Q: What does ML-r2SCAN+rVV10 give for C16H16Cl2O2Sn (Cc, #9)?
A: The predicted min. direct gap is 4.15 eV.

Q: What does ML-DFT (r2SCAN) give for YVRhPt (F-43m, #216)?
A: The Js is 0.114 T.

Task: estimate the ML-DFT (r2SCAN) result for TmBiP (P-62m, #189).
Answer: reflectivity at 450 nm 48.8 %

Task: estimate the ML-hybrid DFT (HSE06) result for Li2PbCdF8 (Cmmm, #65).
Answer: predicted min. direct gap 4.32 eV